Note: every value here is a machine-learned estimate of the named method's result; none was calculated or measured. Some random noise has been added.

Next is an interstitial vanadium atom immediately neighbouring an extra Pd atom between lattice sites in germanium (remark: all defects neutral), where ML-predicted HSE06 puts the defect-pair binding energy at 1.52 eV.
The predicted best-site segregation energy (interface minus semiconductor interior) for an interface between Al and Si(110) containing N substituting for Si (remark: an idealized interface), using ML-predicted r2SCAN, is -2.5 eV.
Note on rhombohedral LaAlO3 containing a vacancy left by a missing La atom and Cl at an interstitial site as nearest neighbours (remark: all defects neutral): pairwise binding energy with ML-predicted HSE06 is about 5.1 eV.
The ML-predicted r2SCAN result for the relaxed work of separation of the Pb(111)/La2SiO5(100) (X1 oxyorthosilicate structure) stack with B impurities at 7.6e14 cm⁻² between the layers (remark: not checked against measurements) is about 0.81 J/m2.
Modelling the nearest-neighbour configuration of the Pd interstitial and a single Nb interstitial in SiGe with ML-predicted HSE06, one finds that the pair binding energy (neutral charge states, negative if unbound) is 1.0 eV.
The short answer is that the ML-predicted HSE06 pair dissociation energy (energy needed to split the neutral pair into isolated neutral defects) for the first-neighbour pair formed by Zn occupying one Ge site and a single Hf interstitial in SiGe is about 1.93 eV.
Q: What is the ML-predicted HSE06 pair binding strength (energy by which the neutral pair lies below its separate neutral constituents) for a pair of adjacent defects in Ge (Fd-3m) comprising an interstitial Fe atom and an interstitial Pt atom? A: 1.09 eV.
ML-predicted r2SCAN+rVV10 work of adhesion (energy per area to part the interface into relaxed surfaces, leaving the impurity where the energy is lower) for aluminium diboride-type YB2(10-11) coated with Be(0001), with 6.3 Mn atoms per square nanometre at the boundary (remark: this method has passed no lab check, and failed one on pairs that react): 3.47 J/m2.
